Estimated by a model fitted to DFT

crystal; symmetry; system; functional; remark; result
AlN; -; rhenium substituting for aluminum complexed with scandium substituting for aluminum; surrogate hybrid DFT (HSE06); shallow levels aren't counted; trap level Et − Ev (+2/+1) 2.12 eV
GaN; -; fluorine substituting for nitrogen complexed with an interstitial lithium atom; estimated hybrid DFT (HSE06); shallow levels aren't counted; trap level Et − Ev (+3/+1) 1.96 eV
zinc-blende SiGe; F-43m; Al on Ge's site next to interstitial Be, an ordered alloy; ML-hybrid DFT (HSE06); shallow levels aren't counted; trap level Et − Ev (+1/−1) 0.74 eV
GaAs; -; iodine substituting for arsenic complexed with yttrium substituting for gallium; surrogate hybrid DFT (HSE06); -; pairing energy (I_As^•• + Y_Ga^× ⇌ (I_As–Y_Ga)^••, energy cost of separating the pair) 0.18 eV
ZnTe; -; arsenic substituting for tellurium complexed with hafnium substituting for zinc; ML-estimated hybrid DFT (HSE06); -; pairing energy (As_Te′ + Hf_Zn^× ⇌ (As_Te–Hf_Zn)′, energy cost of separating the pair) 0.36 eV
ordered Hf0.5Zr0.5O2; Pc; yttrium substituting for zirconium complexed with a zirconium vacancy, ordered alloy phase; ML-estimated hybrid DFT (HSE06); -; pairing energy (Y_Zr^× + V_Zr^× ⇌ (Y_Zr–V_Zr)^×, energy cost of separating the pair) 0.87 eV
SiC; P6_3mc; cobalt diffusing interstitially, 4H, q=+1; ML-estimated DFT (r2SCAN); -; migration barrier 2.23 eV
Al2O3; R-3c; lutetium diffusing interstitially, corundum, q=+3; surrogate hybrid DFT (HSE06); -; migration barrier 3.88 eV
Sc2O3; Ia-3; Ta migration by the vacancy mechanism, bixbyite, on Sc's site, paired with a vacancy of Sc, charge -3; ML-hybrid DFT (HSE06); -; migration barrier 3.23 eV
monoclinic HfO2; -; interstitial chromium atom complexed with an interstitial hydrogen atom; ML-hybrid DFT (HSE06); -; pairing energy (Cr_i^× + H_i^• ⇌ (Cr_i–H_i)^•, energy cost of separating the pair) 0.45 eV
hexagonal La2O3; P-3m1; C on La's site next to Lu on La's site; surrogate hybrid DFT (HSE06); -; pairing energy (C_La′′′′′ + Lu_La^× ⇌ (C_La–Lu_La)′′′′′, energy cost of separating the pair) 0.3 eV
MgO; -; carbon substituting for magnesium complexed with sodium substituting for magnesium; ML-estimated hybrid DFT (HSE06); -; pairing energy (Fermi energy at mid-gap, energy cost of separating the pair) 1.29 eV
CaF2; Fm-3m; silicon diffusing interstitially, fluorite-type, q=+2; ML-hybrid DFT (HSE06); -; migration barrier 1.45 eV
InGaZnO4; P2/m; Al on Ga's site next to Hf on Ga's site, an ordered alloy; ML-estimated hybrid DFT (HSE06); -; pairing energy (neutral defects, energy cost of separating the pair) 0.08 eV
bromellite (BeO); -; carbon substituting for oxygen complexed with strontium substituting for beryllium; surrogate hybrid DFT (HSE06); -; pairing energy (C_O^••• + Sr_Be^× ⇌ (C_O–Sr_Be)^•••, energy cost of separating the pair) 2.51 eV
WSe2; P63/mmc; Cu migration by the interstitial mechanism, bulk 2H, charge +1; estimated hybrid DFT (HSE06); -; migration barrier 0.55 eV